Approximate values from a learned model for materials that may not exist (not simulated directly):

CaRhPt2Ga2 (Cmmm); ML-r2SCAN meta-GGA; intraband plasma frequency 4.93 eV
Ca(111) on YOF(0001) (rhombohedral oxyfluoride structure); ML-r²SCAN+rVV10 with HSE06 band edges; electron Schottky barrier 1.18 eV
amorphous Hf60Al40 oxynitride with 77% N; ML-r2SCAN meta-GGA (remark: a learned potential made the glass); static relative permittivity 19.9
Ag3NbSe2S2 (R3, #146), F_S center, optimal growth conditions for forming the defect; ML-r²SCAN with HSE06 band edges (remark: further charges may be stable); E_form (EF at midgap) 2.08 eV
amorphous Si62Zr38 oxide; ML-r2SCAN meta-GGA (remark: a learned potential made the glass); static relative permittivity 8.1
BaNi2In9 (P6/mmm, #191); ML-r2SCAN meta-GGA; modulus of rigidity 18.5 GPa
Sr2Au3In5 (Ibam, #72), neutral V_Sr center, Sr-rich conditions; ML-r2SCAN meta-GGA; defect formation enthalpy ΔHf 3.21 eV
Ca3V2Sn3B2O17 (R3c, #161), for T = 300 K; ML-r2SCAN meta-GGA; monoisotopic lattice thermal conductivity 1.70 W m-1 K-1
Sc24ZnW7 (C2/m, #12), (010) facet; ML-DFT (PBEsol); work function 3.36 eV
H25C14Cl3O10 (P21, #4); ML-r²SCAN+U and HSE06; clamped-ion dielectric permittivity ε(∞) 2.40
YLu2Cu (Cmcm); ML-r2SCAN meta-GGA; intraband plasma frequency 2.29 eV
Yb3Pt2Rh9 (Immm), neutral Rh vacancy, Rh-rich; ML-r2SCAN meta-GGA; defect formation enthalpy ΔHf 0.91 eV